Estimated by a model fitted to DFT

According to ML-predicted r2SCAN+rVV10, Ni₃Ge(111) (Pm3̄m) deposited on Ca₂Ge(100) (Pnma) (remark: this method failed a lab check: work of separation) has a separation work of 1.5 J/m2.

At the ML-predicted r2SCAN+rVV10 level, Ta₂Ni(110) (I4/mcm) deposited on HfB₂(0001) (P6/mmm) shows a separation work of 7.5 J/m2.

According to ML-predicted r2SCAN+rVV10, BAs(100) (F4̄3m) deposited on CdO(100) (Fm3̄m) has a separation work of 2.6 J/m2.

According to ML-predicted r2SCAN+rVV10, P-6m2 NbN(10-10) on Cmce CoGe2(111) has a separation work of 1.5 J/m2.

At the ML-predicted r2SCAN+rVV10 level, SrTl(110) (Pm3̄m) deposited on Sc₅Ge₃(101̄0) (P6₃/mcm) shows a separation work of 1.8 J/m2.

At the ML-predicted r2SCAN+rVV10 level, Pm-3m ScPt(111) on P-421m BaS3(100) (remark: this method failed a lab check: work of separation) shows a separation work of 2.8 J/m2.

At the ML-predicted r2SCAN+rVV10 level, PdGe(101) (Pnma) deposited on CaTiSiO₅(100) (P2₁/c) (remark: this method failed a lab check: work of separation) shows a separation work of 0.8 J/m2.

At the ML-predicted r2SCAN+rVV10 level, AlB₂(101̄1) (P6/mmm) deposited on Mo(100) (Im3̄m) shows a separation work of 4.3 J/m2.